# Learned estimates of DFT results for possibly hypothetical materials (not calculations)

Ba<sub>5</sub>Sn<sub>6</sub>O<sub>15</sub> (P-3m1, trigonal) was studied in ML-r2SCAN+rVV10, where its distance to the next conduction band equals 0.68 eV.